Estimates, from a fitted model

# ML-estimated linear thermal expansion coefficient [10⁻⁶/K]; ML-estimated Debye θ [K]
Si1.97Ge0.03N2O | 2.7 841
K4Yb2Zr2Mo2O15 | 10.0 387
K4ZnCl6 | 36.1 210
Gd0.9Lu0.1 (Fm-3m) | 11.8 172
LaCr0.61Mg0.39O3 | 9.9 472
Zr2AsS | 9.7 393
Al4O12Sn3 | 5.9 607
Nb6PSb3O25 | 3.9 447
BaMg(SiO3)2 | 10.9 475
YTa0.25Sb0.75O4 | 7.0 483
VCoSn | 9.6 398
H3GaCN | 24.0 298
Zn0.16Ni0.84O | 11.4 570
Mg3In2Ag2W3S16 | 12.2 227
Sb2S5 | 17.6 207
RbLi3GeO4 | 19.6 435
Nb0.98Hf0.02 | 7.5 267
Fe1.945P0.0263V0.0066O3 | 9.8 571
TaC0.9408N0.0392 | 7.0 590
Fe2(MoO3)3 | 7.6 430
K0.6Li0.4 | 55.4 135
Lu2Hf2O7 | 8.6 444
Li0.4I0.6 | 51.2 144
Bi3N | 15.2 148
La0.86Sc0.14N | 9.7 380
BaZn(CO3)2 | 16.9 363
K0.9Na0.1LiBeF4 | 27.4 365
CsAlSeO4 | 21.2 264
Sr3O4 | 13.9 379
Mo0.9903Nb0.0097 | 5.2 455
MgTi3NiHgO9 | 8.9 490
Ba4.9Ca0.1P9 | 12.9 254